formula & method & remark & result \\
\hline
orthorhombic In4Se3 (010)/trigonal SiO2 (01-11) heterostructure & ML-r²SCAN+rVV10 with HSE06 band edges & - & VBO (In4Se3 relative to SiO2) 4.28 eV \\
Cmce KO(110) on P-43m Cu3VSe4(100) & ML-r²SCAN+rVV10 with HSE06 band edges & - & VBO (KO relative to Cu3VSe4) -0.02 eV \\
cubic Si (100)/monoclinic TiS3 (10-1) heterostructure & ML-r²SCAN+rVV10 with HSE06 band edges & - & VBO (Si relative to TiS3) -0.06 eV \\
orthorhombic BaMgF4 (010)/tetragonal InGaAs2 (100) [zincblende (110)] heterostructure & ML-r²SCAN+rVV10 with HSE06 band edges & - & VBO (BaMgF4 relative to InGaAs2) -6.05 eV \\
orthorhombic FeP2 (101)/cubic Ar (100) heterostructure & ML-r²SCAN+rVV10 with HSE06 band edges & - & VBO (FeP2 relative to Ar) 5.51 eV \\
P4mm BaTiO3(100) on P21/c Ca3MoO6(001) & ML-r²SCAN+rVV10 with HSE06 band edges & - & VBO (BaTiO3 relative to Ca3MoO6) 0.65 eV \\
hexagonal ZnO (0001)A/trigonal Te (10-10) heterostructure & ML-r²SCAN+rVV10 with HSE06 band edges & - & VBO (ZnO relative to Te) -2.03 eV \\
monoclinic Zn2V2O7 (021)/hexagonal AlN (11-20) heterostructure & ML-r²SCAN+rVV10 with HSE06 band edges & - & VBO (Zn2V2O7 relative to AlN) -0.94 eV \\
hexagonal CdSe (11-20)/monoclinic In2Ge2O7 (110) heterostructure & ML-r²SCAN+rVV10 with HSE06 band edges & - & VBO (CdSe relative to In2Ge2O7) 2.42 eV \\
monoclinic TiS3 (001)/monoclinic HfZrO4 (001) [ferroelectric hafnia (100)] heterostructure & ML-r²SCAN+rVV10 with HSE06 band edges & - & VBO (TiS3 relative to HfZrO4) 2.48 eV \\
cubic Tm2O3 (110)/trigonal La2O2Se (01-11) heterostructure & ML-r²SCAN+rVV10 with HSE06 band edges & 4f levels left out & VBO (Tm2O3 relative to La2O2Se) -1.71 eV \\
cubic GaAs (100)/tetragonal Ba2SnO4 (001) heterostructure & ML-r²SCAN+rVV10 with HSE06 band edges & - & VBO (GaAs relative to Ba2SnO4) 3.17 eV \\
δ-ZnCl2 (010)/cubic ZrO2 (111) heterostructure & ML-r²SCAN+rVV10 with HSE06 band edges & - & VBO (ZnCl2 relative to ZrO2) -0.08 eV \\
trigonal HfS2 (0001)/perovskite YScO3 (001) heterostructure & ML-r²SCAN+rVV10 with HSE06 band edges & - & VBO (HfS2 relative to YScO3) -0.18 eV \\
tetragonal ZnF2 (101)/skutterudite IrAs3 (100) heterostructure & ML-r²SCAN+rVV10 with HSE06 band edges & - & VBO (ZnF2 relative to IrAs3) -4.58 eV \\
PbFCl-type LaSF (001)/tetragonal SrS2 (001) heterostructure & ML-r²SCAN+rVV10 with HSE06 band edges & - & VBO (LaSF relative to SrS2) -1.26 eV \\
cubic GaAs (110)/trigonal SnS2 (0001) heterostructure & ML-r²SCAN+rVV10 with HSE06 band edges & - & VBO (GaAs relative to SnS2) 1.87 eV \\
orthorhombic GeSe (100)/cubic SrN2O6 (100) heterostructure & ML-r²SCAN+rVV10 with HSE06 band edges & - & VBO (GeSe relative to SrN2O6) 4.58 eV \\
orthorhombic Na2PtO2 (011)/spinel Mg2GeO4 (110) heterostructure & ML-r²SCAN+rVV10 with HSE06 band edges & - & VBO (Na2PtO2 relative to Mg2GeO4) 2.73 eV \\
orthorhombic Na2PtO2 (001)/zinc-blende ZnTe (110) heterostructure & ML-r²SCAN+rVV10 with HSE06 band edges & - & VBO (Na2PtO2 relative to ZnTe) 1.02 eV \\
P63/mmc WSe2(0001) on C2/m MgV2O6(10-1) & ML-r²SCAN+rVV10 with HSE06 band edges & - & VBO (WSe2 relative to MgV2O6) 3.27 eV \\
perovskite YCrO3 (110)/orthorhombic CsS (010) heterostructure, coincidence cell 2 & ML-r²SCAN+rVV10 with HSE06 band edges & - & VBO (YCrO3 relative to CsS) -1.25 eV \\
monoclinic MgV2O6 (001)/monoclinic TaON (100) heterostructure & ML-r²SCAN+rVV10 with HSE06 band edges & - & VBO (MgV2O6 relative to TaON) -1.25 eV \\
cubic RbBr (110)/tetragonal MgF2 (110) heterostructure, coincidence cell 4 & ML-r²SCAN+rVV10 with HSE06 band edges & - & VBO (RbBr relative to MgF2) 3.71 eV \\
Fm-3m GeTe(100) on F-43m ZnS(100), fit 2 & ML-r²SCAN+rVV10 with HSE06 band edges & - & VBO (GeTe relative to ZnS) 1.75 eV \\
tetragonal MgF2 (101)/half-Heusler TmNiSb (110) heterostructure & ML-r²SCAN+rVV10 with HSE06 band edges & 4f levels left out & VBO (MgF2 relative to TmNiSb) -6.88 eV \\
P-3m1 Ba3MgNb2O9(11-20) on P21/c BaO2H2(10-1), fit 2 & ML-r²SCAN+rVV10 with HSE06 band edges & - & VBO (Ba3MgNb2O9 relative to BaO2H2) 0.32 eV \\
tetragonal GeO2 (110)/rhombohedral RbSmO2 (0001) heterostructure & ML-r²SCAN+rVV10 with HSE06 band edges & 4f levels left out & VBO (GeO2 relative to RbSmO2) -3.06 eV \\
tetragonal ZrO2 (100)/rhombohedral Sb2Te3 (0001) heterostructure & ML-r²SCAN+rVV10 with HSE06 band edges & - & VBO (ZrO2 relative to Sb2Te3) -2.25 eV \\
tetragonal TeO2 (110)/trigonal SiO2 (10-11) heterostructure, coincidence cell 2 & ML-r²SCAN+rVV10 with HSE06 band edges & - & VBO (TeO2 relative to SiO2) 2.09 eV \\
tetragonal InGaAs2 (001) [zincblende (100)]/tetragonal Cu2CdSnS4 (001) heterostructure & ML-r²SCAN+rVV10 with HSE06 band edges & - & VBO (InGaAs2 relative to Cu2CdSnS4) 1.07 eV \\
rhombohedral GeSb2Te4 (0001)/orthorhombic Ag2GeO3 (011) heterostructure & ML-r²SCAN+rVV10 with HSE06 band edges & - & VBO (GeSb2Te4 relative to Ag2GeO3) 0.79 eV \\